Machine-learning estimates, not calculations

3C-silicon carbide (F-43m), Be_Si–Pt_Si pair / ML-estimated HSE06 / association energy for Be_Si′ + Pt_Si′ → (Be_Si-Pt_Si)′′ (positive = bound): 0.35 eV
diamond-cubic germanium (Fd-3m), Ga_Ge–Pt_Ge pair / ML-predicted HSE06 / association energy for Ga_Ge′ + Pt_Ge^× → (Ga_Ge-Pt_Ge)′ (positive = bound): 0.26 eV